* amorphous SiTaYOxNy (Si:Ta:Y = 55:32:13, O:N = 81:19): ML-DFT-HSE06 (remark: a learned potential made the glass) predicted gap with tail states 3.9 eV
* amorphous SiScOxNy (Si:Sc = 89:11, O:N = 91:9): ML-DFT-r2SCAN (remark: a learned potential made the glass) predicted gap with tail states 3.8 eV
* amorphous As94Al6 oxynitride with 19% N: ML-DFT-r2SCAN (remark: a learned potential made the glass) predicted gap with tail states 2.6 eV
* amorphous Ge₀.₁₂Si₀.₃Te₀.₀₆Se₀.₅₂: ML-DFT-HSE06 (remark: a learned potential made the glass) predicted gap without tail states 2.4 eV
* amorphous Ga₀.₁₅As₀.₂₅Se₀.₆: ML-DFT-HSE06 (remark: a learned potential made the glass) predicted gap without tail states 2.1 eV
* glassy (SiO<sub>2</sub>)<sub>0.912</sub>(Ta<sub>2</sub>O<sub>5</sub>)<sub>0.036</sub>(TiO<sub>2</sub>)<sub>0.052</sub>: ML-DFT-r2SCAN (remark: a learned potential made the glass) predicted gap with tail states 4.2 eV
* amorphous Ga₀.₁₁Ge₀.₂₃Te₀.₄₃Se₀.₂₃: ML-r2SCAN+D3 (remark: a learned potential made the glass) predicted gap without tail states 1.1 eV
* amorphous Ti₀.₆Si₀.₄O₂: ML-DFT-HSE06 (remark: a learned potential made the glass) predicted gap with tail states 4.3 eV
* amorphous SiSrTaTiOxNy (Si:Sr:Ta:Ti = 62:21:14:3, O:N = 77:23): ML-DFT-HSE06 (remark: a learned potential made the glass) predicted gap with tail states 3.8 eV
* amorphous Al₀.₆₂Y₀.₂Si₀.₁₈O₁.₅₉: ML-DFT-r2SCAN (remark: a learned potential made the glass) predicted gap with tail states 4.4 eV
* amorphous As₀.₁₄Sb₀.₂₁Te₀.₃₄Se₀.₀₈S₀.₂₃: ML-DFT-HSE06 (remark: a learned potential made the glass) predicted gap without tail states 1.6 eV
* amorphous As23Ge13Te64: ML-DFT-HSE06 (remark: a learned potential made the glass) predicted gap without tail states 1.3 eV